ML-r²SCAN+rVV10 with HSE06 band edges predicts that the TiSi$_{2}$(010) (Fddd)/hexagonal MoSe$_{2}$(0001) interface (remark: this method failed a lab check) has an n-type Schottky barrier height of 0.50 eV.
ML-r²SCAN+rVV10 with HSE06 band edges predicts that the ScPO$_{4}$(100)–Cu$_{3}$Au(111) interface has an n-type Schottky barrier height of 2.20 eV.
ML-HSE06 predicts that BaMg2P2 [P-3m1] has an ε$_{∞}$ of 7.15.
ML-r2SCAN predicts that the (102) surface of Fr2Te2S [Pmc21] has a surface energy σ of 0.14 J m⁻².
ML-r2SCAN predicts that SrGe2O5 [P-1] (remark: without LO-TO splitting) has a highest optical phonon frequency at Γ of 866 cm-1.
ML-RPBE predicts that the (110) surface of Mo3Al [Fm-3m] has a RPBE adsorption energy of OH of -0.90 eV.
ML-r²SCAN+rVV10 gives Ca4Sb3Te [Cmmm] a predicted E$_{g}$ of 0.00 eV.
ML-r2SCAN predicts that La$_{8}$IrPdRh [Pm, #6] has a plasma energy ħω_p of 1.98 eV.
ML-r2SCAN gives Hf$_{3}$PdPt$_{2}$Sn$_{2}$P [Amm2, #38] a plasma energy ħω_p of 2.88 eV.
ML-HSE06 + spin-orbit coupling gives In0.0625Ga0.9375As0.25P0.75/In0.1875Al0.25Ga0.5625As on GaAs(110) (remark: this method failed a lab check) a ΔE$_{c}$ (In$_{0.1875}$Al$_{0.25}$Ga$_{0.5625}$As relative to In$_{0.0625}$Ga$_{0.9375}$As$_{0.25}$P$_{0.75}$) of -0.07 eV.
ML-r2SCAN predicts that HfN on BeTe(001) has an interfacial energy per unit area (γ$_{int}$) of 0.65 J m⁻².
ML-r²SCAN+rVV10 gives YInTe$_{3}$ [P2$_{1}$/m, #11] (remark: without LO-TO splitting) a highest optical phonon frequency at Γ of 204 cm-1.
ML-r2SCAN gives TiNi on GaN(0001) an interfacial energy per unit area (γ$_{int}$) of -0.72 J m⁻².
ML-r²SCAN+rVV10 with HSE06 band edges predicts that the cubic ScAl$_{3}$(100)/perovskite YScO$_{3}$(001) interface (remark: this method failed a lab check) has an n-type Schottky barrier height of 2.33 eV.
an ML model of a dielectric-dependent hybrid + spin-orbit coupling gives Sr0.5Pb0.5Ti0.75Ge0.25O3/BiAlO3 on NaNbO3(001) (remark: this method failed a lab check) a ΔE$_{v}$ (Sr$_{0.5}$Pb$_{0.5}$Ti$_{0.75}$Ge$_{0.25}$O$_{3}$ relative to BiAlO$_{3}$) of 0.47 eV.
ML-r2SCAN gives the amorphous SiO$_{2}$/HfO$_{2}$ interface modified by an oxide layer of 75 at.% Pm and 25 at.% V on a cation basis (remark: a learned potential made the glass; this method failed a lab check; the HfO2 is largely crystalline) a threshold voltage shift of -0.419 V.